formula & space group & functional & predicted electronic band gap [eV] \\
\hline
Co$_{8}$CdSe$_{8}$ (cobalt cadmium selenide) & No. 225 & ML-DFT-r2SCAN & 0.00 \\